These calculated values have been blurred a little, so none is exact

4H-carborundum, Al–O complex (Al_Si–O_C)
functional: approximate hybrid DFT (HSE06)
transition level above valence band (0/-1): 3.02 eV

monoclinic ZrO2 [P21/c], La on Zr's site next to a vacancy of O
functional: approximate hybrid DFT (HSE06)
transition level above valence band (+1/0): 3.69 eV